Compound; Symmetry; Functional; Result
Ir4GeSi3; Pm; ML-r²SCAN; imaginary part of the interband dielectric function at 5 eV 12
RuNi2Ga3; C2; ML-r²SCAN; real relative permittivity (n² − k²) at 633 nm 0